Surrogate-model predictions

ML-estimated HSE06 run on polar orthorhombic hafnium(IV) oxide [Pca21, #29], La–P complex (La_{Hf}–P_{O}) finished: binding energy (positive = bound) for n-type limit, E_F = E_c = -0.15 eV